Rough figures, taken from calculations and perturbed at random.

For a chalcopyrite CuBS2 (110)/tetragonal LaCuOS (001) stack, we find the approximate r2SCAN+rVV10 with HSE06 band edges valence offset (film less substrate) to be -0.95 eV.
Note on a tetragonal ZnF2 (101)/cubic CrN (100) stack: valence offset (film less substrate) with approximate r2SCAN+rVV10 with HSE06 band edges is about -4.25 eV.
What does approximate r2SCAN+rVV10 with HSE06 band edges give for the valence offset (film less substrate) of an orthorhombic Ca3VN3 (010)/trigonal HfS2 (0001) stack? about 1.04 eV.
In approximate r2SCAN+rVV10 with HSE06 band edges, the valence offset (film less substrate) associated with a cubic BP (110)/cubic GaN (110) stack is about 1.6 eV.
If you need the valence offset (film less substrate) for Pnma SrCaSn(101) on P42/mmc PtS(110), approximate r2SCAN+rVV10 with HSE06 band edges gives 1.21 eV.
Note that the approximate r2SCAN+rVV10 with HSE06 band edges valence offset (film less substrate) for a rhombohedral NiCl2 (0001)/trigonal Nd2O2S (0001) stack (remark: 4f levels left out) is about -2.5 eV.
The approximate r2SCAN+rVV10 with HSE06 band edges valence offset (film less substrate) for R-3c LaAlO3(11-20) on P3121 Te(10-10) is -2.6 eV.
If approximate r2SCAN+rVV10 with HSE06 band edges is used for a tetragonal AgGaSe2 (101)/β-SiB3 (100) stack, the resulting valence offset (film less substrate) is 0.3 eV.
In this work, the valence offset (film less substrate) for Pnma GdAlO3(001) on Fm-3m LiCl(100) (remark: 4f levels left out) at the approximate r2SCAN+rVV10 with HSE06 band edges level is about 0.3 eV.
Note on a triclinic Ca2V2O7 (101)/wurtzite CuI (11-20) stack: valence offset (film less substrate) with approximate r2SCAN+rVV10 with HSE06 band edges is about -2.88 eV.
Evaluating the valence offset (film less substrate) for a tetragonal AgGaS2 (101)/cubic TiPtGe (100) stack with approximate r2SCAN+rVV10 with HSE06 band edges gives -1.4 eV.
If approximate r2SCAN+rVV10 with HSE06 band edges is used for a cubic BP (110)/cubic GaN (110) stack, the resulting valence offset (film less substrate) is 2.46 eV.
Note that the approximate r2SCAN+rVV10 with HSE06 band edges valence offset (film less substrate) for an orthorhombic Sr2Si (100)/cubic YN (100) stack is 1.5 eV.
According to approximate r2SCAN+rVV10 with HSE06 band edges, the valence offset (film less substrate) for a cubic GaAs (110)/monoclinic HgCdO2 (11-1) stack equals 1.62 eV.
